Estimates, from a fitted model

For each compound: ML-estimated shear modulus [gigapascals]; ML-estimated highest phonon frequency [THz]; ML-estimated bulk modulus B [GPa]; ML-estimated room-temperature thermal conductivity [W/(m K)]
cubic KBaF3 [Pm-3m, cubic] = 19.5, 8.99, 40.3, 2.31
Cr4N = 115, 19.3, 224, 8.9
Zr1.89Ni2Sn1.11 = 67, 7.60, 147, 13.9
VNi = 83, 7.94, 187, 36.9
hexagonal Ta0.86Zr0.14 [P63/mmc, hexagonal] = 59, 5.82, 172, 22.1
Si3P4 = 44.2, 16.1, 69, 12.0
AgP3H2O9 = 15.1, 68.0, 32.7, 1.47
NbB0.9212S0.0588 = 190, 20.6, 261, 49.9
SnZr4C3 = 110, 18.5, 172, 29.5
Be3Ga2Si3O12 = 98, 33.3, 181, 7.6
monoclinic CaH4SeO6 [C2/c, monoclinic] = 16.9, 74.2, 40.4, 1.39
Al2Fe3Ge3 = 77, 12.6, 130, 3.90
orthorhombic Zn2C [Pnma, orthorhombic] = 79, 14.2, 138, 10.9
Hg0.75Zn0.25Te = 16.3, 5.22, 43.1, 1.08
PdMn3Ca2O7 = 69, 19.7, 133, 2.63
trigonal Te0.7Se0.3 [P3121, trigonal] = 15.3, 5.25, 19.6, 1.49
MgS6 = 10.1, 15.8, 15.7, 2.33
Sm0.995Fe0.005HO2 = 43.3, 69.7, 102, 2.54
Mn3Ga2Si3O12 = 84, 30.0, 172, 3.64
Ni0.41Cu0.59Fe2O4 = 59, 20.5, 171, 5.5
Ti0.885Mo0.0112Cr0.1008O0.0018 = 40.5, 9.00, 108, 9.0
Co2AlB2 = 119, 23.7, 201, 22.7
Bi3Ga5O12 = 54, 25.0, 102, 3.95
Na3GaF6 (sodium hexafluorogallate) = 25.7, 17.3, 47.9, 2.99